# Approximate values from a learned model for known or invented materials (not first-principles results)

Within ML-r2SCAN+rVV10, DyScIn<sub>2</sub>Se<sub>4</sub> [P2/m, no. 10] is found to have a vibrational free energy at 1000 K of -511 meV atom⁻¹.

BaBiInO<sub>4</sub> [P2<sub>1</sub>/m, no. 11] was studied in ML-r²SCAN, where its vibrational free energy at 1000 K equals -324 meV atom⁻¹.

Li3AuF7 [Cm] was studied in ML-r2SCAN+U, where its vibrational free energy at 1000 K equals -266 meV atom⁻¹.

Within ML-r²SCAN, La<sub>3</sub>Pr<sub>2</sub>GdCl<sub>2</sub>O<sub>8</sub> [P-1, no. 2] is found to have a vibrational free energy at 1000 K of -313 meV atom⁻¹.